# Approximate values from a learned model for real and hypothetical materials (not first-principles results)

ML-r2SCAN+U gives ZnMg6CuO8 (P4/mmm, no. 123) a Drude plasma frequency of 1.52 eV.